Estimated by a model fitted to DFT

1. monoclinic ZrO2, N_O-O_i pair: estimated DFT-HSE06 binding energy (positive if they attract) (Fermi level at the host's own trapped hole's level) 0.37 eV
2. zinc-blende ZnS (F-43m), P on Zn's site next to interstitial Ni: ML-estimated DFT-HSE06 binding energy (positive if they attract) (between neutral defects) 0.75 eV
3. zinc blende Si0.5Ge0.5, N_Si-S_Ge pair, atomically ordered alloy: ML-estimated DFT-HSE06 (remark: shallow levels aren't counted) transition level above valence band (+1/0) 0.94 eV
4. AlN, Ag_Al-Si_Al pair: ML-predicted DFT-HSE06 binding energy (positive if they attract) (Fermi level at the conduction band's bottom) 1.09 eV